# Machine-learning estimates for real and hypothetical materials

When VBiSiO6 in Pc is calculated with ML-r2SCAN+rVV10, the electron effective mass is 3.5 m0.
We ran ML-r2SCAN+U on MnZnLa2O6 in R-3 and found that its electron effective mass is 1.41 m0.